Calculated results with some random noise added

| formula | symmetry | case | theory | remark | result |
|---|---|---|---|---|---|
| HfSiO4 | I41/amd | complex of Si in place of one Hf atom and a missing O atom | approximate HSE06 | - | binding energy (positive if they attract) (Si_Hf(0) + v_O(+2) → Si_Hf–v_O(+2)) 1.32 eV |
| wurtzite AlN | - | single Sc atom replacing Al adjacent to Ca substituting for Al | approximate HSE06 | - | energy released by the reaction Ca_Al(-1) + Sc_Al(0) → Ca_Al–Sc_Al(-1) -0.11 eV |
| rutile SnO2 | - | Zn replacing a Sn atom paired with a H atom at an interstitial site | approximate HSE06 | - | binding energy (positive if they attract) (Zn_Sn(-1) + H_i(+1) → Zn_Sn–H_i(0)) 1.04 eV |
| 4H-SiC | - | complex of C substituting for Si and a N atom at an interstitial site | approximate HSE06 | the host may rearrange around C_Si–N_i(+3); C_Si–N_i can rearrange into a lower defect; N_i can rearrange into a lower defect | charge-conserving binding energy for C_Si(0) + N_i(+2) + h⁺ → C_Si–N_i(+3) 3.51 eV |
| β-Ga2O3 | - | nearest-neighbour configuration of Si on the Ga sublattice and the H_i defect | approximate HSE06 | - | binding energy of the pair in charge state 0 0.04 eV |
| wurtzite ZnO | - | Li on Zn's site next to N on O's site | approximate HSE06 | the host may rearrange around Li_Zn–N_O(+2); Li_Zn probably holds its hole too weakly here; the host may rearrange around N_O(+3) | binding energy (positive if they attract) (Li_Zn(-1) + N_O(+3) → Li_Zn–N_O(+2)) 2.35 eV |
| bixbyite In2O3 | Ia-3 | W on the In sublattice directly beside a single Sn atom replacing In | approximate HSE06 | - | pair binding energy for a Fermi level at the conduction band's bottom 0 eV |
| baddeleyite (ZrO2) | - | complex of substitutional Cl on the O sublattice and Ga on the Zr site | approximate HSE06 | the host may rearrange around Cl_O–Ga_Zr(+4); the host may rearrange around Cl_O(+3); the host may rearrange around Ga_Zr(+1) | binding energy for Cl_O(+3) + Ga_Zr(+1) → Cl_O–Ga_Zr(+4) 1.82 eV |
| zinc-blende SiGe | F-43m | substitutional P on the Ge site paired with the F interstitial at nearest-neighbour distance, an ordered alloy | approximate HSE06 | F_i can rearrange into a lower defect | binding energy (positive if they attract) (P_Ge(+1) + F_i(-1) → P_Ge–F_i(0)) 0.71 eV |
| ferroelectric orthorhombic HfO2 | - | C_O-V_O pair | approximate HSE06 | - | pair binding energy at total charge -2 0.42 eV |
| α-Al2O3 | - | La_Al-V_O complex | approximate HSE06 | - | reaction energy gain for La_Al(0) + v_O(+2) → La_Al–v_O(+2) 2.66 eV |
| diamond | - | S on C's site next to Sn on C's site | approximate HSE06 | S_C–Sn_C(-2) has rearranged away from the named sites; the host may rearrange around S_C–Sn_C(-2); S_C–Sn_C(-2) may not be converged | binding energy (positive if they attract) (S_C(-1) + Sn_C(0) + e⁻ → S_C–Sn_C(-2)) 1.95 eV |
| wurtzite BeO | P63mc | vacant Be site paired with F occupying one O site at nearest-neighbour distance | approximate HSE06 | - | energy lowering upon pairing, F_O(+1) + v_Be(-2) → F_O–v_Be(-1) 2.49 eV |
| zinc-blende BAs | - | Si_B-Si_B complex | approximate HSE06 | - | reaction energy gain for Si_B(+1) + Si_B(+1) + e⁻ → Si_B–Si_B(+1) -0.03 eV |
| rock-salt MgO | - | Sc_Mg-Sc_Mg pair | approximate HSE06 | - | binding energy with pair and constituents neutral 0.82 eV |
| rutile (TiO2) | - | Mg_Ti substitutional defect and a single Ga atom replacing Ti on neighbouring sites | approximate HSE06 | sensitive to the host's soft mode; the host may rearrange around Ga_Ti–Mg_Ti(+2) | binding energy (positive if they attract) (Ga_Ti(+1) + Mg_Ti(0) + h⁺ → Ga_Ti–Mg_Ti(+2)) -0.09 eV |
| Hf0.5Zr0.5O2 in hafnia's polar orthorhombic form, with Hf and Zr in alternate (001) planes | - | substitutional Sc on the Hf site and Ti on the Hf sublattice side by side | approximate HSE06 | - | E_B (neutral) -0.32 eV |
| hexagonal La2O3 | P-3m1 | Zr at a site normally held by La and the H_i defect side by side | approximate HSE06 | - | complex binding energy, Zr_La(+1) + H_i(+1) → Zr_La–H_i(+2) 0.44 eV |
| β-Si3N4 | P63/m | single Ge atom replacing Si paired with the N monovacancy at nearest-neighbour distance | approximate HSE06 | - | energy lowering upon pairing, Ge_Si(-2) + v_N(-1) → Ge_Si–v_N(-3) 1.4 eV |
| wurtzite GaN | - | nearest-neighbor pair of substitutional Sn on the Ga sublattice and Fe on the Ga site | approximate HSE06 | - | binding energy (positive if they attract) (Fermi level at the valence band's top) -0.23 eV |
| low quartz (SiO2) | - | nearest-neighbour pair of a single F interstitial and the Sn-on-Si substitution | approximate HSE06 | Sn_Si–F_i can rearrange into a lower defect; F_i can rearrange into a lower defect | binding energy (positive if they attract) (between neutral defects) 0.28 eV |
| diamond cubic Si | - | Se replacing a Si atom next to an extra, interstitial H atom | approximate HSE06 | - | binding energy in the neutral charge state 1.12 eV |
| α-SnO | P4/nmm | vacancy on the O sublattice in the first coordination shell of F at a site normally held by O | approximate HSE06 | - | energy gain upon F_O(+1) + v_O(+2) → F_O–v_O(+3) -0.86 eV |
| ZB GaAs | - | substitutional Zn on the Ga site in the first coordination shell of the Si-on-As substitution | approximate HSE06 | - | binding energy (positive if they attract) (between neutral defects) -0.07 eV |
| fluorite CaF2 | - | F interstitial and a single F interstitial side by side | approximate HSE06 | - | binding energy of the pair in charge state -1 0.58 eV |
| zinc-blende ZnSe | - | Cl on Se's site next to a vacancy of Zn | approximate HSE06 | - | binding energy associated with Cl_Se(+1) + v_Zn(-2) → Cl_Se–v_Zn(-1) 1.45 eV |
| molybdenite (MoS2) | P63/mmc | empty S lattice site directly beside one Cl atom in place of a host S atom | approximate HSE06 | - | binding energy (positive if they attract) (Fermi level at the conduction band's bottom) 0.45 eV |